Approximate values from a learned model (not first-principles results).

ML-r2SCAN+rVV10 run on amorphous As4S88Se8 (remark: a learned potential made the glass) finished: formation energy = 0.06 eV/atom
ML-r2SCAN+rVV10 run on amorphous Ga6Te68Y26 (remark: a learned potential made the glass) finished: formation energy = -0.73 eV/atom
ML-r2SCAN+rVV10 run on aluminum monosulfide (AlS) in R-3m finished: predicted band gap = 1.62 eV
ML-r2SCAN+rVV10 with HSE06 band edges run on Ta(111) (Im-3m)/SrMg2N2(0001) (P-3m1) Schottky contact (remark: this method failed a lab check) finished: electron barrier = 0.74 eV
ML-r²SCAN run on Cs3Ti2O2Br7 in Cmcm, (010) slab finished: surface energy = 0.09 J/m²
ML-r²SCAN run on Sc2MoO6 in P42/mnm (remark: without LO-TO splitting) finished: highest zone-center phonon = 830 cm⁻¹
ML-r²SCAN run on Ag15Pd4Au8 in Pm-3m finished: formation energy = -0.09 eV per atom
ML-r²SCAN run on Ca4VH2NO10 in P-1 finished: static dielectric constant = 8.9
ML-r²SCAN run on Y3(BO3)S3 in P-1, temperature: 300 finished: mean lattice thermal conductivity with one isotope of each element at 300 K by the Boltzmann equation in r2SCAN = 3.4 W/(m K)
ML-r2SCAN with hybrid band edges run on a-In2Si2O7/Si insulator-semiconductor interface (remark: a learned potential made the glass; this method failed a lab check) finished: electron barrier = -0.06 eV
ML-r²SCAN run on tungsten containing dissolved iron at 650 kelvin finished: free energy of segregation to grain boundaries = -0.91 eV
ML-r²SCAN run on film of MgB2 on Si(001) finished: interface energy = 1.06 J/m²
ML-r2SCAN+U run on MgZnInCuH6O6 in P-1 finished: hole mass = 10.6 m_e
ML-r²SCAN run on Pr2SiO4Se in P21 finished: shear modulus = 49 GPa
ML-r²SCAN run on BaCaSi in Pnma, (101) slab, from the bulk band edges finished: ionization energy = 2.43 eV
ML-r²SCAN run on amorphous SiO2/HfO2 with a mixed-oxide dipole layer (75% Sc, 25% B) (remark: a learned potential made the glass; this method failed a lab check; the HfO2 is largely crystalline) finished: threshold shift = -0.127 V
ML-r²SCAN run on Hf6BeAlSb in P-6 finished: shear modulus = 78 GPa
ML-r2SCAN+rVV10 run on bilayer PtI2 (remark: this method failed a lab check) finished: work of separation = 0.313 J/m²
ML-r2SCAN and r2SCAN+rVV10 run on Ba4CaTe5 in R-3m finished: static dielectric constant = 11.5
ML-r²SCAN run on Mg5Cr2O12 in C2/m, neutral O vacancy, O-rich finished: formation energy = -0.01 eV
ML-r2SCAN+rVV10 with HSE06 band edges run on Fm-3m CaF2(110) on Fm-3m CsF(110), fit 4 finished: valence offset (film less substrate) = -1.10 eV
ML-HSE06 run on Ca9Pd7W2N in Pmmn finished: predicted band gap = 0.00 eV
ML-r2SCAN+rVV10 run on LuOs2SiC in Cmcm, (110) slab finished: work function = 3.48 eV
ML-r²SCAN run on NbNi5Zn4 in P4/mmm finished: plasma frequency = 5.06 eV
ML-HSE06 run on ZnGa2SnP4 in P-42m finished: predicted band gap = 1.67 eV
ML-HSE06 + SOC run on interface of HgSe with AlSb0.5625As0.4375, coherently strained to (110)-oriented InP (remark: this method failed a lab check) finished: hole barrier from the first layer into the second = -0.17 eV
ML-HSE06 run on copper molybdate (CuMoO4) in P-1, (101) slab, from the bulk band edges finished: ionization energy = 8.59 eV
ML-r2SCAN+rVV10 with HSE06 band edges run on La2O2Te(101) (I4/mmm) on top of Ag2BaGeS4(100) (I-42m) finished: valence offset (film less substrate) = 0.81 eV
ML-r²SCAN run on scandium niobate (ScNbO4) in C2/c, neutral vacant Sc site, Sc-rich finished: formation energy = 14.42 eV
ML-r2SCAN+rVV10 run on ZnCu3Ag3Sb in Pmmm finished: shear modulus = 27.7 GPa
ML-r²SCAN run on a-HfO2/In3Ir interface (remark: a learned potential made the glass) finished: unrelaxed work of separation = 0.54 J/m²
ML-r2SCAN with HSE06 band edges run on Cu2CdSnSe2S2 in Fmm2, F-on-Se substitution, in the growth that favours it most (remark: further charges may be stable) finished: formation energy with Fermi level in mid gap = 1.03 eV